Compound; Space group; Method; Predicted E_g [eV]
Cs₃Cd₂Br₇; I4/mmm, No. 139; ML-DFT-HSE06; 2.77
Zr₆ScTi₂Nb₃N₆; P2, No. 3; ML-DFT-HSE06; 0.00